| crystal | space group | method | ρ [g/cm^3] |
|---|---|---|---|
| monoclinic Au3Rh6Sb | No. 11 | ML-r2SCAN | 14 |